YCo's room-temperature ML-estimated Poisson's ratio ν is 0.30.
// Ca₃Al₂C₃O₁₂: ML-estimated thermal conductivity is 0.051 W/(cm K)
Correction: the ML-estimated fundamental band gap of GdTa₇O₁₉ is 4.4 electron volts.
Table 1. Selected properties of BaSb0.97P0.03. ML-estimated band gap: 0.28 eV
Panel (b): Ti1.28Fe0.72O3, room-temperature ML-estimated volume per atom 11.26 Å³/atom.
Inset: Nd₄O₃N₂ (space group No. 58); ML-estimated bandgap = 1.56 electron-volts.
Likewise, Pb1.9Bi0.1Pd possesses an ML-estimated Debye temperature of 148 kelvin.
Ag1.2Ba6Sn5.8S16 possesses an ML-estimated fundamental gap of 2.11 electronvolts.